Estimated by a model fitted to DFT

Crystal; Functional; Remark; Work of separation [J/m²]
hexagonal Ru(0001) deposited on tetragonal Mo₂N(001); ML-predicted r²SCAN+rVV10; -; 4.11
P4/mmm NbIr(101) on P6/mmm SrAg5(0001); ML-predicted r²SCAN+rVV10; -; 2.79
3C-Ag(111) deposited on zinc-blende BN(111)B; ML-predicted r²SCAN+rVV10; this method failed a lab check: work of separation; 1.12
hexagonal PtSn(101̄1) deposited on tetragonal CoPt(101); ML-predicted r²SCAN+rVV10; -; 2.82
CuAu-type NbIr(101) deposited on face-centered cubic Pt(100); ML-predicted r²SCAN+rVV10; -; 5.39
hexagonal NbB₂(101̄1) deposited on cubic Nb₃Pt(110); ML-predicted r²SCAN+rVV10; -; 4.19
orthorhombic PbO(100) deposited on tetragonal MgF₂(110); ML-predicted r²SCAN+rVV10; -; 0.27
cubic Ca(111) deposited on tetragonal TiH₂(112); ML-predicted r²SCAN+rVV10; -; 1.44
hexagonal Pt₂Si₃(0001) deposited on tetragonal BaHI(001); ML-predicted r²SCAN+rVV10; this method failed a lab check: work of separation; 0.43
face-centered cubic Pd(110) deposited on rock-salt NbN(100); ML-predicted r²SCAN+rVV10; -; 2.79
MAX-phase Zr₂InN(0001) deposited on tetragonal Cu₂ZnGeSe₄(101); ML-predicted r²SCAN+rVV10; this method failed a lab check: work of separation; 3.34
tetragonal Ti₅Te₄(110) deposited on hexagonal NbN(101̄1); ML-predicted r²SCAN+rVV10; -; 1.81